Estimates for ideal, clean interfaces

## Fd-3m LaRh2(100) on Fm-3m RbF(100)
ML-estimated r²SCAN+rVV10 results
remark: this method failed a lab check: work of separation
interface separation energy: 0.64 J/m2

## magnesium(0001) deposited on sodium oxide (110)
ML-estimated r²SCAN+rVV10 results
remark: this method failed a lab check: a work of adhesion's change between two substrates
work of interfacial separation per unit area: 1.02 J/m2

## F-43m SiGe(110) on Fd-3m ZnAl2O4(110)
ML-estimated r²SCAN+rVV10 results
interface separation energy: 1.64 J/m2

## P6/mmm YSi2(11-20) on P63/mcm Sc5Si3(0001)
ML-estimated r²SCAN+rVV10 results
interface separation energy: 2.36 J/m2

## copper vanadium selenide (110) deposited on NaHoS2(10-14)
ML-estimated r²SCAN+rVV10 results
interface separation energy: 0.66 J/m2

## Nb3B2(100) deposited on sodium iodide (100)
ML-estimated r²SCAN+rVV10 results
remark: this method failed a lab check: work of separation
interface separation energy: 0.78 J/m2

## F-43m AlAs(110) on R-3m NaErS2(0001)
ML-estimated r²SCAN+rVV10 results
interface separation energy: 0.24 J/m2

## I-43d Y2C3(110) on P21/m TaSe3(001)
ML-estimated r²SCAN+rVV10 results
interface separation energy: 2.19 J/m2

## scandium(0001) deposited on baddeleyite-type hafnium oxide (001)
ML-estimated r²SCAN+rVV10 results
remark: this method failed a lab check: a work of adhesion's change between two substrates
work of interfacial separation per unit area: 2.53 J/m2

## TbMg(100) deposited on Sc5Ge3(10-11)
ML-estimated r²SCAN+rVV10 results
interface separation energy: 2.25 J/m2

## lanthanum oxyorthosilicate (100) deposited on sodium fluoride (100)
ML-estimated r²SCAN+rVV10 results
interface separation energy: 0.74 J/m2

## potassium(110) deposited on BaAgSb(10-10)
ML-estimated r²SCAN+rVV10 results
remark: this method failed a lab check: work of separation
interface separation energy: 0.37 J/m2

## diiron boride (001) deposited on dysprosium dihydride (110)
ML-estimated r²SCAN+rVV10 results
interface separation energy: 2.63 J/m2

## magnesium germanium nitride (010) deposited on zinc germanium nitride (010)
ML-estimated r²SCAN+rVV10 results
interface separation energy: 4.33 J/m2

## Fm-3m Ni(110) on I4/mcm W5Si3(110)
ML-estimated r²SCAN+rVV10 results
interface separation energy: 5.29 J/m2

## YbHg(111) deposited on rubidium calcium fluoride (110)
ML-estimated r²SCAN+rVV10 results
remark: this method failed a lab check: work of separation
interface separation energy: 0.93 J/m2